These calculated values have been blurred a little, so none is exact.

Property: lowest calculated energy vs. the NN pair (charge -2, separation 4.36 Å); system: the complex formed by a B dopant on a Si site and a B dopant on a Si site in 3C-silicon carbide; approximate DFT-r2SCAN value: about -0.2 eV.
Within approximate DFT-HSE06, the energy of segregation to the interface from within In0.5Al0.5As for Bi in place of As or P at the interface of In0.5Al0.5As on InP(001) (1.43×10¹⁴ per cm²) comes to -0.1 eV.
If approximate DFT-HSE06 is used for Sn on In's site next to a vacancy of P in zinc-blende InP (F-43m), the resulting (2+/0) CTL above the VBM is 0.43 eV.
In the approximate PBE0 description of Ge on Zr's site in monoclinic ZrO2 (P21/c), the metastable (1-/2-) CTL above the VBM is about 3.91 eV.
Density functional theory with approximate DFT-r2SCAN puts the upper bound on the 3D migration barrier for In migration by the vacancy mechanism in TaN (P-6m2, WC-type, on Ta's site, paired with a vacancy of Ta) at about 4.87 eV.
The approximate DFT-r2SCAN data give the barrier to migration along the (0 0 1) plane for Co_{i} migration in 4H-silicon carbide (q=+1, unpaired electrons: 2) as about 2.17 eV.
The entry for Cl as an interstitial at the interface of Si0.5Ge0.5 on Ge(001) (1.55×10¹⁴ per cm²) (remark: the alloy is an ordered stand-in) records the approximate DFT-r2SCAN segregation energy from bulk Ge as about -0.22 eV.
Based on approximate DFT-r2SCAN, the upper limit of the migration energy within the (4 0 -1) plane for Cu_{i} migration in β-gallium(III) oxide (q=+2, unpaired electrons: 1) is estimated at about 1.21 eV.
When a hexagonal NdGa2(10-11)/hexagonal LaSeF(10-12) Schottky contact (remark: this method failed a lab check: a barrier's change between two metals on one substrate; 4f levels left out) is treated with approximate r²SCAN+rVV10 with HSE06 band edges, the Schottky barrier height for electrons is about 0.05 eV.
The (0/1-) CTL above the VBM for the complex formed by a B dopant on a Ga site and a Be dopant on a Ga site in gallium nitride, according to approximate DFT-r2SCAN, is about -0.03 eV.
The value we adopt for the approximate HSE06 + SOC E_seg (bulk → site) of substitutional Ga on Ge site 5 of plane 5, with 3 Ge and 1 Si nearest neighbors, in wide sample 3 of an amorphous Ti0.50(Si,Ge)0.50 contact to Si0.5Ge0.5 is about -0.43 eV.
Within approximate DFT-HSE06, the migration barrier E_m in the [1 0 1] direction for W_{i} migration in monoclinic hafnia (q=+2) (remark: The program warned of excitonic_instability at the lowest form or on the highest hop, so an electronic state may not be the lowest; At the highest saddle the closed shell isn't the lowest electronic state; If the spin changes on the way, to 2 unpaired electrons, the barrier in r2SCAN could be as low as 2.65 eV; If the spin changes on the way, to 2 unpaired electrons, the barrier in HSE06 could be as low as 2.78 eV) comes to 2.9 eV.
The approximate DFT-HSE06 prediction for the migration barrier E_m in the [0 1 0] direction of Fe_{i} migration in β-gallium(III) oxide (q=+2, unpaired electrons: 4) is about 0.5 eV.
Question: For orthorhombic PbO(100) on tetragonal AgInS2(101), what is the ΔE_c (PbO relative to AgInS2) in approximate r²SCAN+rVV10 with HSE06 band edges? Answer: about 1.44 eV.
Density functional theory with approximate r²SCAN+rVV10 puts the ideal work of separation (unrelaxed) for monolayer PdSe2/CuZn(110) (remark: the sheet didn't stay whole) at about 1.95 J/m².
System: tetragonal SrHBr(001) on orthorhombic Sb2Se3(100); functional: approximate r²SCAN+rVV10 with HSE06 band edges; ΔE_c (SrHBr relative to Sb2Se3): 2.24 eV.
